Formula  Method  Mass density ρm [g cm⁻³]
amorphous As oxynitride with 12% N  an ML model of a learned potential  3.8
a-Ge34Se50Si16  an ML model of a learned potential  4.1
amorphous Al59Si33Y8 oxide  an ML model of a learned potential  2.9
a-As17Ge26Sb6Si12Te39  an ML model of a learned potential  5.0
a-Al0.51Ga0.49OxNy (N/(N+O) = 0.29)  an ML model of a learned potential  3.7
a-Si0.6Y0.32La0.08OxNy (N/(N+O) = 0.26)  an ML model of a learned potential  3.9
a-Si0.46Ti0.3Sr0.24O1.76  an ML model of a learned potential  3.4
a-Ga11Ge6Se83  an ML model of a learned potential  4.2
amorphous As oxynitride with 26% N  an ML model of a learned potential  4.0
amorphous Ge34Sb16S50  an ML model of a learned potential  3.8
a-Al0.77Ge0.23O1.615  an ML model of a learned potential  3.2
a-Si0.91Mg0.09OxNy (N/(N+O) = 0.3)  an ML model of a learned potential  2.6
a-Mg26Se32Si8Te34  an ML model of a learned potential  4.2
a-Si0.9Ta0.1OxNy (N/(N+O) = 0.25)  an ML model of a learned potential  3.1
amorphous Si72Al28 oxynitride with 38% N  an ML model of a learned potential  2.7
a-Y0.75Si0.25O1.625  an ML model of a learned potential  4.6
amorphous Ge12As7Se47Te34  an ML model of a learned potential  4.7
amorphous Ir17S83  an ML model of a learned potential  3.0
a-Si0.91Sc0.05Y0.04O1.955  an ML model of a learned potential  2.3
a-Ga14Ge22S45Si19  an ML model of a learned potential  3.0
a-Se10Si11Te79  an ML model of a learned potential  5.2
a-Ge31Sb27Se31Si11  an ML model of a learned potential  4.8
amorphous Ge15Sb14Se71  an ML model of a learned potential  4.4
a-Si0.89Mg0.11OxNy (N/(N+O) = 0.12)  an ML model of a learned potential  2.4